Estimates, from a fitted model

Columns: ML-estimated Debye characteristic temperature [K]; ML-estimated fusion temperature [K]; ML-estimated formation enthalpy [eV atom⁻¹]; ML-estimated thermal conductivity [W/m·K]
Pb2YB2Se2O4 (I4/mmm, #139) is 220 1249 -1.99 1.62
V3Ge4Mo2 is 470 1785 -0.33 3.80
lanthanum strontium copper antimonide (La0.85Sr0.15Cu0.97Sb2) is 230 1427 -0.79 12.2
MnTiNb is 370 1714 -0.13 17.4
H13N12 is 310 268 0.13 4.34
Nb-Sn compound Nb2Sn is 320 1990 -0.24 9.9
indium palladium arsenide (InPdAs) is 210 1042 -0.42 6.3
barium gallium niobium oxide (Ba3GaNb3O12) is 390 1683 -3.06 1.09
cesium germanide (Cs4Ge23) (Pm-3n, #223) is 250 829 -0.10 5.8
Rh-Ru compound Rh0.77Ru0.23 is 480 2087 0.00 112
potassium cobalt rhodium arsenide (KCo1.85Rh0.15As2) is 250 1276 -0.41 11.4
Ce2.8In0.2Ag0.81SnS7 (P63) is 260 1579 -1.68 0.88
Ba-W compound Ba3W2 is 120 1184 0.26 1.65
TlCl0.95I0.05 is 130 689 -1.04 0.424
Ba-Ni compound BaNi2 is 180 1161 -0.06 11.0
copper silver phosphide (CuAgP) is 260 1011 -0.05 6.9